Estimated by a model fitted to DFT

crystal  theory  ideal work of separation [J/m2]
Cmcm Zr3AlN(001) on Im-3m W(110)  ML-r²SCAN+rVV10  4.26
Zr₂Ni (211)/NdSb (100) stack  ML-r²SCAN+rVV10  2.1